Surrogate-model predictions

crystal & functional & remark & W$_{sep}$ [J m⁻²] \\
\hline
I41/amd YSi2(001) on Fm-3m NaBr(100) & estimated r²SCAN+rVV10 & this method failed a lab check: work of separation & 0.3 \\
hexagonal Zr3Al3C5(0001)/cubic Tl2PtCl6(111) junction & estimated r²SCAN+rVV10 & this method failed a lab check: work of separation & 2.06 \\
BaCu$_2$S$_2$(101) [Pnma] deposited on SrO$_2$(001) [I4/mmm] & estimated r²SCAN+rVV10 & - & 0.42 \\
P-62m TaN(10-11) on R3m NiS(11-20) & estimated r²SCAN+rVV10 & - & 2.29 \\
Pt$_3$Si(10$\bar{1}$) [C2/m] deposited on YbIn(100) [Pm$\bar{3}$m] & estimated r²SCAN+rVV10 & - & 3.55 \\
Al(110) [Fm$\bar{3}$m] deposited on Ca$_4$As$_2$O(001) [I4/mmm] & estimated r²SCAN+rVV10 & this method failed a lab check: work of separation & 0.91 \\
Fm-3m CaSe(100) on P-3m1 La2O2Se(0001) & estimated r²SCAN+rVV10 & - & 0.64 \\
PrPt$_2$(110) [Fd$\bar{3}$m] deposited on ZrB$_2$(10$\bar{1}$1) [P6/mmm] & estimated r²SCAN+rVV10 & - & 3.39 \\
Cmcm ZrSi2(001) on R-3m Bi2Te2S(0001) & estimated r²SCAN+rVV10 & this method failed a lab check: work of separation & 0.53 \\
F-43m CuBr(110) on F-43m BeS(110) & estimated r²SCAN+rVV10 & - & 0.19 \\
P4/mmm MnGa(001) on Pm-3m FeNi3(111) & estimated r²SCAN+rVV10 & - & 4.34 \\
KLaS$_2$(0001) [R$\bar{3}$m] deposited on Li$_3$P(0001) [P6$_3$/mmc] & estimated r²SCAN+rVV10 & - & 0.59 \\
CoAl(110) [Pm$\bar{3}$m] deposited on Sc$_5$Ge$_3$(0001) [P6$_3$/mcm] & estimated r²SCAN+rVV10 & - & 2.73 \\
La$_2$BiO$_2$(103) [I4/mmm] deposited on Bi(0001) [R$\bar{3}$m] & estimated r²SCAN+rVV10 & - & 0.55 \\
GaAs(100) [F$\bar{4}$3m] deposited on Sr$_2$Sn(001) [Pnma] & estimated r²SCAN+rVV10 & - & 1.28 \\
Fm-3m Fe3Al(111) on R32 Ni3Se2(10-11) & estimated r²SCAN+rVV10 & - & 2.21 \\
TbMg(110) [Pm$\bar{3}$m] deposited on AlN(11$\bar{2}$0) [P6$_3$mc] & estimated r²SCAN+rVV10 & this method failed a lab check: work of separation & 1.91 \\
Sc$_2$C(0001) [P$\bar{3}$m1] deposited on Pt(100) [Fm$\bar{3}$m] & estimated r²SCAN+rVV10 & - & 5.65 \\
Yb(111) [Fm$\bar{3}$m] deposited on HfN(100) [Fm$\bar{3}$m] & estimated r²SCAN+rVV10 & - & 1.64 \\
I4/mmm In(101) on Im-3m W(110) & estimated r²SCAN+rVV10 & - & 3.02 \\
WB$_2$(0001) [P6$_3$/mmc] deposited on NbIr$_3$(110) [Pm$\bar{3}$m] & estimated r²SCAN+rVV10 & - & 5.89 \\
Sm$_2$O$_2$S(0001) [P$\bar{3}$m1] deposited on CsHgF$_3$(100) [Pm$\bar{3}$m] & estimated r²SCAN+rVV10 & - & 1.58 \\
MnPd(001) [P4/mmm] deposited on Co$_2$MnSi(110) [Fm$\bar{3}$m] & estimated r²SCAN+rVV10 & - & 3.8 \\
Al(001)–Ta-terminated ε-TaN-structured TaN(0001) interface & estimated r²SCAN+rVV10 & this method has passed no lab check, and failed one on pairs that react & 4.39 \\